Estimates for ideal, clean interfaces

1. C15 ZrW2(110)/tetragonal Cu2ZnGeS4(110): ML-estimated r2SCAN+rVV10 (remark: this method failed a lab check: work of separation) work of separation 3.18 J/m^2
2. Mg(0001) deposited on AlN(11−20): ML-estimated r2SCAN+rVV10 (remark: this method failed its lab check) work of separation 1.57 J/m^2
3. layered LiNbO2(0001)/orthorhombic CsS(011): ML-estimated r2SCAN+rVV10 work of separation 0.69 J/m^2
4. F-43m CdS(110) on P42/mnm ZnF2(110): ML-estimated r2SCAN+rVV10 work of separation 0.4 J/m^2
5. cubic ZrOS(110)/cubic KTaO3(110): ML-estimated r2SCAN+rVV10 work of separation 1.36 J/m^2
6. tetragonal Sn(110)/orthorhombic NbB(010): ML-estimated r2SCAN+rVV10 work of separation 3.2 J/m^2
7. cubic KMgF3(110)/orthorhombic Sr3As4(010): ML-estimated r2SCAN+rVV10 work of separation 0.75 J/m^2
8. cubic CsHgF3(100)/trigonal BaMg2Sb2(10-11): ML-estimated r2SCAN+rVV10 work of separation 2.26 J/m^2
9. cubic PbSe(100)/cubic InP(100): ML-estimated r2SCAN+rVV10 work of separation 0.82 J/m^2
10. hexagonal Y5Ge3(0001)/hexagonal Cr2AlC(0001): ML-estimated r2SCAN+rVV10 work of separation 3.36 J/m^2
11. tetragonal ZrSiSe(001)/cubic Mg3NF3(100): ML-estimated r2SCAN+rVV10 (remark: this method failed a lab check: work of separation) work of separation 0.43 J/m^2
12. bcc Li(100)/monoclinic MoO2(010): ML-estimated r2SCAN+rVV10 work of separation 2.15 J/m^2
13. Cu(111) deposited on LaGaO3(120): ML-estimated r2SCAN+rVV10 (remark: this method failed a lab check: a work of adhesion's change between two substrates) work of separation 1.1 J/m^2
14. P63/mmc Zr(10-10) on P-421c Pd4S(001): ML-estimated r2SCAN+rVV10 work of separation 5.03 J/m^2
15. cubic CsF(100)/cubic IrP3(100): ML-estimated r2SCAN+rVV10 work of separation 0.33 J/m^2
16. R-3m NaInSe2(10-14) on Pnma LaInO3(100): ML-estimated r2SCAN+rVV10 work of separation 0.85 J/m^2
17. cubic HfO2(110)/rhombohedral BaTiO3(11-20): ML-estimated r2SCAN+rVV10 work of separation 2.01 J/m^2
18. Cmcm ScSi(010) on I-42d ZnGeAs2(110): ML-estimated r2SCAN+rVV10 (remark: this method failed a lab check: work of separation) work of separation 1.62 J/m^2
19. Fm-3m Pt(110) on Pnma SrIn2O4(001): ML-estimated r2SCAN+rVV10 (remark: this method failed a lab check: work of separation) work of separation 1.96 J/m^2
20. P63/mmc Sr(0001) on P6/mmm LaCu2(0001): ML-estimated r2SCAN+rVV10 work of separation 2.29 J/m^2
21. α-SrTa2O6(101)/orthorhombic CuSbS2(001): ML-estimated r2SCAN+rVV10 work of separation 0.68 J/m^2
22. rhombohedral InSe(0001)/rhombohedral UO2F2(0001): ML-estimated r2SCAN+rVV10 work of separation 0.23 J/m^2
23. rhombohedral Zr3O(10-11)/hexagonal YB2(10-11): ML-estimated r2SCAN+rVV10 work of separation 2.76 J/m^2
24. rhombohedral KErTe2(0001)/orthorhombic SrCaSn(001): ML-estimated r2SCAN+rVV10 work of separation 0.58 J/m^2